Estimated by a model fitted to DFT

Crystal; Theory; Remark; W_sep [J/m^2]
ZrMo2 (111) [Fd-3m] on a Ni3N (0001) [P6_322] substrate; ML-r²SCAN+rVV10; -; 5.27
SrTl (100) [Pm-3m] on a Sc2Si2O7 (010) [C2/m] substrate; ML-r²SCAN+rVV10; this method failed a lab check: work of separation; 1.23
TiGa3 (112) [I4/mmm] on an In2O3 (100) [Ia-3] substrate; ML-r²SCAN+rVV10; this method failed a lab check: work of separation; 1.99
RuP2 (010) [Pnnm] on a MgTi2O5 (001) [Cmcm] substrate; ML-r²SCAN+rVV10; -; 0.83
Fm-3m ThO2(111) on R-3m RbLuSe2(11-20); ML-r²SCAN+rVV10; -; 0.79
Fm-3m HfO2(110) on Fm-3m Cs2PtCl6(110); ML-r²SCAN+rVV10; -; 0.44
Ni2B (110) [I4/mcm] on a Ca2GeO4 (101) [Pnma] substrate; ML-r²SCAN+rVV10; this method failed a lab check: work of separation; 1.22
Pt (110) [Fm-3m] on a CaCd2P2 (10-11) [P-3m1] substrate; ML-r²SCAN+rVV10; this method failed a lab check: work of separation; 2.95